Estimates, from a fitted model

Each compound, then its ML-estimated melting temperature T_m [kelvins]
Ba2LiSmSn2F12 1000
La2B 1300
CsPd2I5 (I4/mcm) 690
Rb2ZrBr6 1000
CaCoF4 1300
B2S6O21 490
Ag10Sb3 870
CsLu2AsSe3S2 1300
MgP2 1300
Tl9SbO6 770
Sr0.75Ba0.25Cl2 1100
Zr0.95Hf0.05Br3.23 830
FeBRh3 1500
LuCo 1600
Ca0.9Tb0.1MnO3.036 2000
Rb4CrB6O14 990
ErNbTe4 1500
HfRb2Br6 (Fm-3m) 1100
Y2OCl4 1100
BaInI3Br2 730
SrBrI 940
YBi3Se6 1200
KGe2 900
TiBe13 1800
TaH5 (C2/c) 490
LaAu11 (I4_1/amd) 1400
Cs3Rb3SmY2I15 900
CsRhF4 950
PCl5 (P63/mmc) 250
OFe3 1400
CeNa 750
iron trihydride (P2_1/c) 760